# Predictions of a model fitted to DFT for possibly hypothetical materials (not simulated directly)

When a magnesium dopant on an aluminum site in monoclinic AlSeO<sub>3</sub>F (#11) (at the allowed chemical potentials that minimize its formation energy) is calculated with ML-r2SCAN with HSE06 band edges (remark: further charges may be stable), the formation energy ΔE<sub>f</sub> with the Fermi level at the center of the bandgap is -0.04 eV.